Machine-learning estimates for known or invented materials (not simulated directly)

Task: estimate the ML-r²SCAN+rVV10 result for C10H10N2O8 (P-1).
Answer: hole effective mass 6.6 m₀

Q: What does ML-r2SCAN meta-GGA give for Zn7Ga16Si7GeO47 (P4_2/nmc)?
A: The hole effective mass is 6.3 m₀.

Q: What does ML-r2SCAN meta-GGA give for CsIn4BiO8 (P21/c)?
A: The hole effective mass is 4.8 m₀.

Task: estimate the ML-r²SCAN+U result for Rb3MgMn2H9 (P-3m1).
Answer: hole effective mass 8.8 m₀

Q: What does ML-r²SCAN+rVV10 give for Cs3Th2TeI3Br7 (P-1)?
A: The hole effective mass is 5.3 m₀.

Q: What does ML-r2SCAN meta-GGA give for Er(OH)3 (P63/m)?
A: The hole effective mass is 1.15 m₀.

Q: What does ML-r2SCAN meta-GGA give for Na4Ga3Ge3O12(OH) (R3c)?
A: The hole effective mass is 19.4 m₀.

Task: estimate the ML-r2SCAN meta-GGA result for Ca2SeO5 (C2/c).
Answer: hole effective mass 3.7 m₀

Q: What does ML-r2SCAN meta-GGA give for Ca2GaN2Cl (Pnma)?
A: The hole effective mass is 2.36 m₀.

Task: estimate the ML-r2SCAN meta-GGA result for Bi6PoO12 (P2_1/m).
Answer: hole effective mass 2.98 m₀

Q: What does ML-r²SCAN+rVV10 give for LaICl (C2/m)?
A: The hole effective mass is 2.98 m₀.

Q: What does ML-r²SCAN+rVV10 give for PbSnP4N8 (Cm)?
A: The hole effective mass is 1.87 m₀.

Task: estimate the ML-r2SCAN meta-GGA result for Gd3MgAlS7 (P6_3).
Answer: hole effective mass 1.35 m₀

Q: What does ML-HSE06 with spin-orbit coupling where it matters, averaged at 300 K, over all directions give for In3Ga3GeS8 (R32)?
A: The direction-averaged hole mass from HSE06 is 0.96 m₀.

Q: What does ML-r2SCAN meta-GGA give for MgIO3 (R-3c)?
A: The hole effective mass is 3.3 m₀.

Q: What does ML-r²SCAN+rVV10 give for rubidium tin trichloride (RbSnCl3) (R-3)?
A: The hole effective mass is 2.87 m₀.